Surrogate-model predictions

formula, theory, remark, W_sep [J/m2]
hexagonal YSi2(11-20)/chalcopyrite MgGeAs2(110) interface, ML-estimated r²SCAN+rVV10, this method failed a lab check: work of separation, 0.9
R-3m YOF(0001) on Cmcm BaPdS2(110), ML-estimated r²SCAN+rVV10, -, 0.3
hexagonal Ti2GaC(0001)/PuBr3-type DyCl3(010) interface, ML-estimated r²SCAN+rVV10, this method failed a lab check: work of separation, 1.6
trigonal CaSb2O6(10-12)/rhombohedral Ca2PI(0001) interface, ML-estimated r²SCAN+rVV10, -, 0.3
Im-3m Na(111) on P63/mmc Ti2AlN(0001), ML-estimated r²SCAN+rVV10, -, 1.6
Fm-3m DyH2(111) on P63/mmc LiO(0001), ML-estimated r²SCAN+rVV10, this method failed a lab check: work of separation, 5.4
Hf(0001) on V2C(110) (ζ-Fe2N structure), ML-estimated r²SCAN+rVV10, "this method has passed no lab check, and failed one on pairs that react", 4.2
C49 ZrSi2(021)/tetragonal CoPt(001) interface, ML-estimated r²SCAN+rVV10, -, 4.3
CsCl-type YAg(110)/tetragonal Ta3B2(110) interface, ML-estimated r²SCAN+rVV10, -, 3.4
MAX-phase Ti2GaN(0001)/tetragonal Y2BiO2(103) interface, ML-estimated r²SCAN+rVV10, -, 2.7
tetragonal Ti5Te4(110)/hexagonal PdTe(0001) interface, ML-estimated r²SCAN+rVV10, -, 1.4
orthorhombic NiGe(001)/monoclinic Ta2Te3(20-1) interface, ML-estimated r²SCAN+rVV10, -, 0.7
W5Si3-type V5Si3(110)/rhombohedral AlF3(10-14) interface, ML-estimated r²SCAN+rVV10, this method failed a lab check: work of separation, 1.2
CsCl-type VTc(111)/Chevrel-phase Mo3Te4(10-11) interface, ML-estimated r²SCAN+rVV10, -, 2.4
bct In(101)/orthorhombic V6Si5(110) interface, ML-estimated r²SCAN+rVV10, -, 2
hexagonal Ru(10-10)/hexagonal TaB2(10-11) interface, ML-estimated r²SCAN+rVV10, -, 4.8